All values below are estimates from a machine-learned model of what the named method would give, not calculations or measurements. Some random noise has been added.

Surrogate r2SCAN predicts the segregation energy (dopant energy at the best interface site minus that inside the semiconductor) for Bi on a host lattice site at the interface of Si(001) with an overlayer of Ti2AlN (remark: an idealized interface) to be about -0.9 eV.
Note that the surrogate HSE06 incremental interstitial binding energy for interstitial Nb attached to a vacant site bordered by one Se in substitutional positions in Ge (Fd-3m) (remark: all defects neutral) is 2.88 eV.
Property: defect-pair binding energy (all species neutral, positive for attraction); system: a defect pair in polar orthorhombic HfO2 with a single Pd atom replacing Hf next to Nb at an interstitial site; surrogate HSE06 value: 8.38 eV.
The value we adopt for the surrogate r2SCAN work of adhesion (energy per area to part the interface into relaxed surfaces, leaving the impurity where the energy is lower) of a layer of Pb(001) on a substrate of calcium hexaboride-type LaB6(111) with 2.7e14 B atoms per square centimetre sandwiched between them (remark: not checked against measurements) is 1.0 J/m².
For the pair binding energy (neutral charge states, negative if unbound) for Ba occupying one Sr site directly beside Y at a site normally held by Ti in tetragonal SrTiO3, the surrogate HSE06 value is about 0.4 eV.
According to surrogate HSE06, the interstitial-to-cluster binding energy for an interstitial C atom added to a monovacancy with three Sn substituted in its first shell in germanium (remark: all defects neutral) equals 4.3 eV.
This section concerns the nearest-neighbour pair of an interstitial Co atom and Na on the Be sublattice in wurtzite BeO, whose binding energy (energy released when two neutral defects form a neutral pair) in surrogate HSE06 is 8.2 eV.
The surrogate r2SCAN+rVV10 relaxed interfacial work of separation for the interface between Cu(111) and LiF(110) (rock salt structure) containing an amount of B equivalent to 0.15 ML (remark: this method failed a lab check: a work of adhesion's change between two substrates) is 0.8 J/m².
The surrogate r2SCAN result for the interfacial segregation energy (energy at the preferred interface site, taking the semiconductor interior as zero) of a single B atom replacing Si at an interface site in the Ti3Rh5/Si(110) stack (remark: an idealized interface) is about -0.31 eV.
Note on the Na(110)/rhombohedral perovskite-type LaAlO3(10-10) interface after the addition of 11.4 atoms of Zr per square nanometre (remark: this method failed a lab check: a work of adhesion's change between two substrates): film-substrate work of separation (including relaxation, with the impurity remaining on the surface where it is more stable) with surrogate r2SCAN+rVV10 is about 1.0 J/m2.
Estimated binding energy (drop in energy from two distant neutral defects to one neutral pair) for the nearest-neighbour configuration of Nb at an interstitial site and the Si monovacancy in SiGe (F-43m) (surrogate HSE06): 2.4 eV.
What does surrogate HSE06 give for the pair dissociation energy (energy needed to split the neutral pair into isolated neutral defects) of interstitial Na with one B atom in an interstitial position as its nearest neighbour in SiGe, ordered as zinc blende (the real alloy is random)? 1.47 eV.
